| Formula | Theory | Remark | Energy of formation ΔEf [eV per atom] |
|---|---|---|---|
| lanthanum scandium oxide glass (La0.57Sc0.43O1.5) | ML-r2SCAN+rVV10 | a learned potential made the glass | -3.74 |
| Se-Ge-Sb glass (34 at.% Ge and 5 at.% Sb, balance Se) | ML-r2SCAN+rVV10 | a learned potential made the glass | -0.18 |
| SiSrAlON glass (29.4 at.% Si, 5.9 at.% Sr, 3.9 at.% Al, 41.4 at.% O and 19.5 at.% N) | ML-r2SCAN+rVV10 | a learned potential made the glass | -2.40 |
| Se-Si glass (14 at.% Si, balance Se) | ML-r2SCAN+rVV10 | a learned potential made the glass | -0.11 |
| SiAlHfON glass (17.7 at.% Si, 14.6 at.% Al, 6.2 at.% Hf, 44.9 at.% O and 16.6 at.% N) | ML-r2SCAN+rVV10 | a learned potential made the glass | -2.60 |
| amorphous Zn38Sn36Ga26 oxide | ML-r2SCAN+rVV10 | a learned potential made the glass | -1.76 |
| amorphous Pd42Ti34Al24 oxide | ML-r2SCAN+rVV10 | a learned potential made the glass | -2.38 |
| non-crystalline Ti-Ag (29 at.% Ag, balance Ti) | ML-r2SCAN+rVV10 | a learned potential made the glass | 0.16 |
| O-H-C-Ba glass (25 at.% H, 24 at.% C and 21 at.% Ba, balance O, 2.377 g/cc) | ML-r2SCAN+rVV10 | a learned potential made the glass | -1.60 |
| amorphous Fe57Ba24Bi13Ge6 oxide | ML-r2SCAN+rVV10 | a learned potential made the glass | -2.19 |
| Mg-H glass (27 at.% H, balance Mg, 1.964 g/cc) | ML-r2SCAN+rVV10 | a learned potential made the glass | -0.04 |
| amorphous Fe60Co40 oxide | ML-r2SCAN+rVV10 | a learned potential made the glass | -1.79 |